ML-DFT (r2SCAN) predicts that Y4Ag3 (space group I4/mmm) has an unscreened plasma frequency of 3.18 eV.
ML-r2SCAN+rVV10 gives rhombohedral calcium tin selenide CaSnSe₂ (space group R-3m) an average electron effective mass of 0.29 m_e.
ML-DFT (r2SCAN) predicts that the (10-12) facet of trigonal Ti₃₀In₅CoBi₁₈ intermetallic (space group P-31m) has a work function φ of 3.97 eV.
ML-DFT (r2SCAN) predicts that a neutral Zr monovacancy in orthorhombic zirconium platinum silicide Zr₂PtSi (space group Amm2) (under zirconium-rich conditions) has a formation energy E_f of 3.63 eV.
ML-DFT (r2SCAN) predicts that trigonal Ba₃Ho₂V₂BiO₁₃ (space group P-3) has an isotopically pure average lattice thermal conductivity at room temperature (r2SCAN, BTE) of 1.51 W m-1 K-1.
ML-DFT (r2SCAN) gives the (11-20) facet of trigonal Al₄Mo₃Ba intermetallic (space group P31m) a work function φ of 3.53 eV.
ML-r2SCAN+rVV10 with HSE06 band edges gives BeSe(110) covered by MgS(100) an Ev(MgS) - Ev(BeSe) of -0.72 eV.
an ML model of the study of adsorption in HSE06 (starting from r2SCAN's structures) gives the (0001) facet of trigonal copper niobium telluride Cu₃NbTe₄ (space group P3m1) an energy of carbon adsorption with the Heyd–Scuseria–Ernzerhof (HSE06) functional of 4.47 eV.
ML-r2SCAN with HSE06's shift gives amorphous La₀.₅₂Bi₀.₄₈O₁.₁₈₆N₀.₂₀₉ (remark: a learned potential made the glass; this method failed a lab check) a predicted Tauc band gap of 2.87 eV.
ML-DFT (r2SCAN) predicts that TbNbGe (space group P4/nmm) has an E_form of -0.74 eV atom⁻¹.
ML-r2SCAN+rVV10 with HSE06 band edges predicts that NbPd₃(112) deposited on ferroelectric orthorhombic ZrO₂(110) (remark: this method failed a lab check) has an n-type barrier height of 1.68 eV.
ML-r2SCAN+rVV10 with HSE06 band edges predicts that tetragonal BaTiO₃(100) covered by CdSnP₂(110) has an Ev(CdSnP₂) - Ev(BaTiO₃) of 2.20 eV.
ML-r2SCAN with HSE06 band edges gives Ti3Au on 4H-SiC(000-1) (remark: this method failed a lab check) an n-type barrier height of 1.04 eV.
ML-hybrid DFT (HSE06) predicts that AgVO3 (space group Cmce) has a total (electronic + ionic) dielectric constant of 9.6.
ML-DFT (r2SCAN) gives hexagonal hafnium tantalum carbide Hf₄TaC₅ (space group P6₃/mmc) a resistivity ρ at 300 K of 29.6 micro-ohm cm.
ML-hybrid DFT (HSE06) gives the (110) facet of monoclinic lithium copper fluoride LiCu₂F₅ (space group C2/c) (from the bulk band edges) an ionization potential (IP) of 8.91 eV.
ML-DFT (r2SCAN) predicts that tetragonal mercury indium fluoride HgIn₂F₄ (space group I4/mmm) has an E_form of -1.98 eV atom⁻¹.
ML-DFT (r2SCAN) gives amorphous 71.6HfO₂·16Ta₂O₅·7.4Al₂O₃·4.9ZrO₂ (remark: a learned potential made the glass) a dielectric constant κ (static) of 18.0.
ML-r2SCAN+rVV10 predicts that a LaPd₃(110)/PbSe(100) stack (remark: this method failed a lab check) has a separation work of 1.63 J/m^2.
ML-HSE06 with spin–orbit coupling gives a ZnSe/Al₀.₅Ga₀.₅As₀.₆₈₇₅Sb₀.₃₁₂₅ heterostructure, coherently strained to (001)-oriented GaAs (remark: this method failed a lab check) an Ec(Al₀.₅Ga₀.₅As₀.₆₈₇₅Sb₀.₃₁₂₅) - Ec(ZnSe) of 0.29 eV.
ML-HSE06 with spin–orbit coupling gives triclinic MgBe₄Cd₃Ge₈As₁₆ (space group P-1) a hole effective mass of 0.321 m_e.
ML-HSE06 on a learned potential's paths gives Au vacancy (V_Au) diffusion in tetragonal gold gallium selenide AuGaSe₂ (space group I-42d) (ion charge: 1, path: the easiest) an activation energy for migration of 0.55 eV.
ML-r2SCAN+rVV10 gives the (001) surface of AlGa3P4 (space group I-42m) a surface energy per unit area of 1.36 J/m^2.
ML-r2SCAN+rVV10 with HSE06 band edges predicts that the 1L InSe/HfTe₂ interface (remark: this method failed a lab check) has an n-type barrier height of 0.81 eV.
ML-r2SCAN0 predicts that orthorhombic Sr₅CaAl₂O₈F₂ (space group Fmm2) has an E_form of -3.40 eV atom⁻¹.
ML-r2SCAN+rVV10 predicts that Nb₂MnS₆ in bilayer form (remark: this method failed a lab check) has an interfacial work of separation of 0.343 J/m^2.
ML-DFT (PBEsol) gives BaRh (space group Pm-3m) a resistivity ρ at 300 K of 28.6 micro-ohm cm.
ML-r2SCAN+rVV10 gives triclinic C₁₂H₄₀As₂Mn₃N₈S₈ (space group P-1) an E_form of -0.28 eV atom⁻¹.
ML-DFT (r2SCAN) gives hexagonal Ac₂NdCr₂AsSe₇ (space group P6₃) a bulk modulus B of 56 GPa.
ML-DFT (r2SCAN) predicts that Ge(110) with an YGa₆ overlayer has an interface energy of 0.25 J/m^2.
ML-DFT (r2SCAN) predicts that the (010) surface of SeO3 (space group C2/c) has an ionization potential (IP) of 9.48 eV.
ML-DFT (r2SCAN) gives monoclinic CdGaSbO₅ (space group P2/c) a total (electronic + ionic) dielectric constant of 11.3.